Machine-learning estimates, not calculations

We ran estimated r²SCAN+rVV10 on P63/mmc InGaO3(0001) on P-3m1 SrMg2Bi2(10-11) and found that its work per unit area to separate the interface into two free surfaces is 1.26 J/m2.